# Surrogate-model predictions for known or invented materials (not first-principles results)

[ML-r²SCAN+rVV10 with HSE06 band edges] cubic AlP (110) on a trigonal GeO2 (10-11) substrate: band offset VBM(AlP) − VBM(GeO2) = 2.93 eV
[ML-r²SCAN+rVV10 with HSE06 band edges] trigonal SnS2 (0001) on a cubic MgO (100) substrate: band offset VBM(SnS2) − VBM(MgO) = -0.69 eV
[ML-r²SCAN+rVV10 with HSE06 band edges] cubic LiI (100) on a SiC (110) (F-43m) substrate: band offset VBM(LiI) − VBM(SiC) = -0.62 eV
[ML-r²SCAN+rVV10 with HSE06 band edges] cubic ZnSe (100) on a tetragonal Cu2CdSiTe4 (001) substrate: band offset VBM(ZnSe) − VBM(Cu2CdSiTe4) = -0.22 eV
[ML-r²SCAN+rVV10 with HSE06 band edges] rhombohedral Sr3V2O8 (01-12) on a cubic CeO2 (111) substrate: band offset VBM(Sr3V2O8) − VBM(CeO2) = -0.55 eV
[ML-r²SCAN+rVV10 with HSE06 band edges] orthorhombic CaZrO3 (010) on a SiO2 (001) (I-42d) substrate: band offset VBM(CaZrO3) − VBM(SiO2) = 1.64 eV
[ML-r²SCAN+rVV10 with HSE06 band edges] monoclinic Y2MoO6 (100) on a rhombohedral B6P (01-12) substrate: band offset VBM(Y2MoO6) − VBM(B6P) = -1.36 eV
[ML-r²SCAN+rVV10 with HSE06 band edges] tetragonal AgAlSe2 (110) on a rhombohedral InGaZnO4 (11-20) substrate: band offset VBM(AgAlSe2) − VBM(InGaZnO4) = 1.88 eV
[ML-r²SCAN+rVV10 with HSE06 band edges] Pa-3 RuSe2(100) on F-43m CdTe(110), fit 2: band offset VBM(RuSe2) − VBM(CdTe) = -0.29 eV
[ML-r²SCAN+rVV10 with HSE06 band edges] cubic CdTe (111)B on an orthorhombic Ag3PS4 (010) substrate: band offset VBM(CdTe) − VBM(Ag3PS4) = 0.61 eV
[ML-r²SCAN+rVV10 with HSE06 band edges] Fm-3m MnSe(100) on P-4m2 Ga2AsP(112) [zincblende (110)], fit 2: band offset VBM(MnSe) − VBM(Ga2AsP) = -0.17 eV
[ML-r²SCAN+rVV10 with HSE06 band edges] Fd-3m Ge(111) on P-31m SrSb2O6(10-12): band offset VBM(Ge) − VBM(SrSb2O6) = 4.11 eV
[ML-r²SCAN+rVV10 with HSE06 band edges] cubic GaN (110) on an orthorhombic GdAlO3 (100) substrate (remark: 4f levels left out): band offset VBM(GaN) − VBM(GdAlO3) = 1.98 eV
[ML-r²SCAN+rVV10 with HSE06 band edges] orthorhombic RuAs2 (001) on a tetragonal SnO2 (100) substrate: band offset VBM(RuAs2) − VBM(SnO2) = 2.79 eV
[ML-r²SCAN+rVV10 with HSE06 band edges] orthorhombic NaMgF3 (010) on an orthorhombic BaTiO3 (100) substrate: band offset VBM(NaMgF3) − VBM(BaTiO3) = -2.85 eV
[ML-r²SCAN+rVV10 with HSE06 band edges] R-3m Bi2Se3(0001) on Fddd RuAl2(101): band offset VBM(Bi2Se3) − VBM(RuAl2) = -1.09 eV
[ML-r²SCAN+rVV10 with HSE06 band edges] I4/mcm KN3(001) on Cmc21 Al4CO4(110): band offset VBM(KN3) − VBM(Al4CO4) = 0.00 eV
[ML-r²SCAN+rVV10 with HSE06 band edges] hexagonal ZnO (11-20) on a rhombohedral RbHoSe2 (10-14) substrate (remark: 4f levels left out): band offset VBM(ZnO) − VBM(RbHoSe2) = -1.57 eV
[ML-r²SCAN+rVV10 with HSE06 band edges] monoclinic GeS2 (001) on a cubic Cu3NbSe4 (110) substrate: band offset VBM(GeS2) − VBM(Cu3NbSe4) = -2.00 eV
[ML-r²SCAN+rVV10 with HSE06 band edges] InSe (0001) (P63/mmc) on a cubic CdTe (110) substrate: band offset VBM(InSe) − VBM(CdTe) = -0.23 eV
[ML-r²SCAN+rVV10 with HSE06 band edges] Cmcm CaSO4(100) on R-3m Sb2Te3(0001): band offset VBM(CaSO4) − VBM(Sb2Te3) = -4.09 eV
[ML-r²SCAN+rVV10 with HSE06 band edges] Pm-3m KZnF3(110) on P42/mnm SnO2(100), fit 2: band offset VBM(KZnF3) − VBM(SnO2) = -0.66 eV
[ML-r²SCAN+rVV10 with HSE06 band edges] hexagonal CuAlO2 (10-10) on a cubic CaF2 (111) substrate: band offset VBM(CuAlO2) − VBM(CaF2) = 4.65 eV
[ML-r²SCAN+rVV10 with HSE06 band edges] P63/mmc MoTe2(0001) on Cmcm CaPtO3(110): band offset VBM(MoTe2) − VBM(CaPtO3) = 0.41 eV
[ML-r²SCAN+rVV10 with HSE06 band edges] P63/mmc GaS(0001) on I4/mmm Ba2ZrS4(001): band offset VBM(GaS) − VBM(Ba2ZrS4) = -0.93 eV
[ML-r²SCAN+rVV10 with HSE06 band edges] orthorhombic Sr2Si (001) on a tetragonal CuGaS2 (101) substrate: band offset VBM(Sr2Si) − VBM(CuGaS2) = 1.06 eV
[ML-r²SCAN+rVV10 with HSE06 band edges] orthorhombic SrN6 (001) on a tetragonal ZnIn2Se4 (100) substrate: band offset VBM(SrN6) − VBM(ZnIn2Se4) = -1.16 eV
[ML-r²SCAN+rVV10 with HSE06 band edges] cubic Cs2PbCl6 (111) on a hexagonal BaAl2O4 (0001) substrate: band offset VBM(Cs2PbCl6) − VBM(BaAl2O4) = -1.06 eV
[ML-r²SCAN+rVV10 with HSE06 band edges] tetragonal MgF2 (100) on a cubic Mg2Si (111) substrate: band offset VBM(MgF2) − VBM(Mg2Si) = -7.25 eV
[ML-r²SCAN+rVV10 with HSE06 band edges] tetragonal SrMoO4 (001) on a monoclinic AlGa3N4 (010) [wurtzite (11-20)] substrate: band offset VBM(SrMoO4) − VBM(AlGa3N4) = -2.07 eV
[ML-r²SCAN+rVV10 with HSE06 band edges] hexagonal CdSe (10-10) on a trigonal CaMg2Sb2 (10-11) substrate: band offset VBM(CdSe) − VBM(CaMg2Sb2) = -1.24 eV
[ML-r²SCAN+rVV10 with HSE06 band edges] rhombohedral La4Ti3O12 (0001) on a hexagonal WSe2 (0001) substrate: band offset VBM(La4Ti3O12) − VBM(WSe2) = -1.23 eV